These calculated values have been blurred a little, so none is exact.

Q: What is the approximate HSE06 hybrid DFT top of the highest hop in which the guest moves for vacancy-assisted diffusion of substitutional lithium on zinc sites in ZnO (q = -3) (remark: The guest and the vacancy have formal charges of one sign, so they may repel, and be kept together only by the definition)? A: about 1.1 eV.
For a vertical SnSe/BiTeI heterostructure of monolayers (remark: unreliable, as it has next to no gap), approximate r²SCAN+rVV10 with HSE06 band edges gives the electron barrier from the lower sheet into the upper as about 1.9 eV.
For a system consisting of interstitial gold (Au_i) diffusion in Al2O3 (No. 12, θ-phase, q = -1) (remark: In r2SCAN a form with the displaced host atom further from the guest, or the host further rearranged, lies up to 0.5 eV below the lowest compact form), the approximate r2SCAN meta-GGA migration barrier (along [0 1 0]) is 0.60 eV.
This section concerns As for Ge in the film (site 3, with 4 Ti and 2 Si as neighbours) at a contact of amorphous Ti0.33(Si,Ge)0.67 on Si0.5Ge0.5, sample 3, whose shift of the electron barrier in approximate HSE06 (Ansatz, unrelaxed) is about -0.29 eV.
Method: approximate r2SCAN meta-GGA; property: migration barrier (within the (0 0 1) plane); structure: interstitial beryllium (Be_i) diffusion in La2O3 (No. 164, hexagonal, q = +2) (remark: The lowest form's or the saddle's largest moves, in the smaller cell and then in HSE06, add up to over 0.8 Å, so HSE06's value is less sure); value: 0.71 eV.
Note on B in place of Ge or Si at the interface of Si0.5Ge0.5 on Si(111) (0.65×10¹⁴ per cm²) (remark: the alloy is an ordered stand-in): segregation energy (from the interior of Si0.5Ge0.5) with approximate r2SCAN meta-GGA is 0.05 eV.
This section concerns interstitial sodium (Na_i) diffusion in ZrO2 (No. 137, tetragonal, q = +1) (remark: With this defect the whole of the smaller supercell can distort from the tetragonal structure, and fall in r2SCAN by 0.2 eV; The lowest form's or the saddle's largest moves, in the smaller cell and then in HSE06, add up to over 0.8 Å, so HSE06's value is less sure), whose migration barrier (in all three dimensions) in approximate r2SCAN meta-GGA is 2.93 eV.
For Ga in a void of the film (site 1, with 2 Ti and 8 Si as neighbours) at a contact of amorphous Ti0.50Si0.50 on Si, sample 10, the segregation energy from the bulk expected from approximate r²SCAN (VASP, relaxed) is -0.55 eV.
Approximate r²SCAN (VASP, relaxed) | the Sb-on-Si defect in atomic layer 4 (site 2, next to 4 Si atoms) of the Si/amorphous Hf0.50Si0.50 junction, sample 1 | shift of the electron barrier | about -0.65 eV
For the binding energy (positive if they attract) (between neutral defects) for the sulfur-germanium pair (S_C–Ge_Si) in 4H-SiC, the approximate HSE06 hybrid DFT value is about 0.00 eV.
For monoclinic Bi2Se3O10(110) deposited on grossite CaAl4O7(11-1), we find the approximate r²SCAN+rVV10 with HSE06 band edges conduction offset (film less substrate) to be -2.3 eV.
For the hydrogen-gold pair (H_i–Au_Si) in Si, we find the approximate HSE06 hybrid DFT binding energy (positive if they attract) (between neutral defects) to be 1.44 eV.
Density functional theory with approximate HSE06 hybrid DFT puts the metastable transition level above valence band (0/-1) for the hydrogen-yttrium pair (H_i–Y_Hf) in HfZrO4 (No. 7, atomically ordered alloy) at about 5.82 eV.
What does approximate r²SCAN+rVV10 with HSE06 band edges give for the electron barrier from the lower sheet into the upper of a vertical GaSe/antimonene heterostructure of monolayers? 0.5 eV.
Turning to As migration by the interstitial mechanism in Ga2O3 (C2/m, β-phase, charge +5) (remark: r2SCAN's barrier changed by +0.31 eV from the smaller supercell to the larger, so it may not be converged in the cell's size; In r2SCAN a form with the displaced host atom further from the guest, or the host further rearranged, lies up to 0.4 eV below the lowest compact form), the approximate r2SCAN meta-GGA upper bound on the migration barrier (in all three dimensions) amounts to 2.17 eV.
Going by approximate r2SCAN meta-GGA, the top of the highest hop in which the guest moves for C migration by the vacancy mechanism in TiO2 (P42/mnm, rutile, on O's site, paired with a vacancy of O, charge 0) (remark: The test that the top is a first-order saddle didn't settle) should be about 1.3 eV.
Our approximate HSE06 hybrid DFT estimate of the metastable transition level below conduction band (+1/0) for F on O's site next to interstitial H in cubic Sc2O3 (Ia-3) is about 3.97 eV.
[approximate r2SCAN meta-GGA] The binding energy (positive if they attract) (H_i(-1) + O_i(-2) → H_i–O_i(-3)) for interstitial H next to interstitial O in HfO2 (Pca21) is about -0.19 eV.
